Surrogate-model predictions

{"compound": "Hf0.5Zr0.5O2 in hafnia's polar orthorhombic form, with Hf and Zr in alternate (001) planes", "system": "Si_Hf substitutional defect as a nearest neighbour of substitutional Re on the Hf site", "method": "ML-estimated HSE06", "remark": "shallow levels aren't counted", "transition level above valence band (0/-1) [eV]": 4.53}
{"compound": "α-Al2O3", "space_group": "R-3c", "system": "carbon substituting for oxygen paired with tin in place of one aluminum atom", "method": "ML-HSE06", "remark": "shallow levels aren't counted", "transition level below conduction band (-1/-3) [eV]": 0.97}
{"compound": "YF3", "space_group": "Pnma", "system": "As migration by the interstitial mechanism, orthorhombic, charge +1", "method": "ML-predicted r2SCAN", "migration energy [eV]": 0.9}
{"compound": "α-quartz SiO2", "system": "complex of the F-on-O substitution and the Fe_i defect at nearest-neighbour separation", "method": "ML-estimated HSE06", "pair binding energy at total charge -1 [eV]": 0.77}